Estimated by a model fitted to DFT

formula	space group	case	method	remark	result
monoclinic hafnium oxide	P2_1/c	magnesium–lutetium complex (Mg(Hf)–Lu(Hf))	estimated HSE06	-	pairing energy for E_F at the CBM (isolated defects minus complex) -0.33 eV
theta-alumina	-	nickel–molybdenum complex (Ni(i)–Mo(Al))	ML-estimated HSE06	shallow levels aren't counted	(1+/0) charge transition level above the VBM 3.75 eV
4H-silicon carbide	P6_3mc	magnesium hopping between interstitial positions, neutral charge state	surrogate r2SCAN	-	migration barrier 2.2 eV
GaN (gallium nitride)	-	vacancy-mediated chlorine diffusion on the nitrogen sublattice, 3+ charge state	surrogate r2SCAN	-	migration barrier 3.9 eV
β-gallium oxide	C2/m	niobium hopping between interstitial positions, 3+ charge state	surrogate r2SCAN	-	migration barrier 1.19 eV
GaAs (gallium arsenide)	-	strontium–copper complex (Sr(Ga)–Cu(Ga))	surrogate HSE06	-	pairing energy for E_F at the VBM (isolated defects minus complex) 0.56 eV
ordered Hf0.5Zr0.5O2	Pc	tantalum–phosphorus complex (Ta(Hf)–P(Hf)), ordered arrangement of the alloy atoms	surrogate HSE06	shallow levels aren't counted	(3-/4-) charge transition level below the CBM 0.22 eV
hexagonal germanium dioxide	-	potassium–tin complex (K(i)–Sn(Ge))	ML-estimated HSE06	shallow levels aren't counted	(1+/1-) charge transition level above the VBM 4.24 eV
monoclinic ZrO2	P21/c	Ca on Zr's site next to interstitial Mn	ML-estimated HSE06	-	pairing energy for Ca(Zr)′′ + Mn(i)^• → (Ca(Zr)-Mn(i))′ (isolated defects minus complex) 0.82 eV
zinc-blende boron arsenide	F-43m	hafnium hopping between interstitial positions, 1+ charge state	ML-HSE06	-	migration barrier 2.75 eV
quartz (silica)	P3_221	rhenium–carbon complex (Re(Si)–C(O))	ML-estimated HSE06	-	pairing energy for neutral defects (isolated defects minus complex) 3.24 eV
bixbyite indium oxide	-	molybdenum–barium complex (Mo(In)–Ba(In))	ML-HSE06	-	pairing energy for Ba(In)′ + Mo(In)^••• → (Ba(In)-Mo(In))^•• (isolated defects minus complex) 1.34 eV